Learned estimates of DFT results for known or invented materials.

| compound | space group | system | theory | remark | result |
|---|---|---|---|---|---|
| C₁₀H₁₄Cu₂I₂N₄Se₂ | P2₁/c | - | ML-HSE06 | - | estimated band gap 3.37 eV |
| Rh2P on β-Ga2O3(-201) | - | - | ML-r²SCAN | - | interface energy 1.72 J/m² |
| amorphous Si65Ta20Sr9Y6 oxide | - | - | ML-r²SCAN | a learned potential made the glass | formation energy -3.02 eV/atom |
| MgCd₂Se₃ | Imm2 | substitutional Li impurity at the Mg site, in the growth that favours it most | ML-r2SCAN with HSE06 band edges | further charges may be stable | formation energy with Fermi level in mid gap 0.32 eV |
| CaHfO₃(100) | Pbam | from the bulk band edges | ML-r²SCAN | - | ionization energy 6.70 eV |
| AcFeO₃ | Cmc2₁ | Fe on the Ac site | ML-r2SCAN with HSE06 band edges | further charges may be stable | transition level above valence band (0/-1) 2.29 eV |
| In₀.₂₅Al₀.₇₅N/Al₀.₁₈₇₅Ga₀.₈₁₂₅N heterojunction on a (10−10) GaN substrate | - | - | ML-HSE06 with spin–orbit coupling | this method failed a lab check | electron barrier from the first layer into the second 0.13 eV |
| RbTi₂P₂O(102) | P4/mmm | - | ML-LDA | - | surface energy 0.82 J/m2 |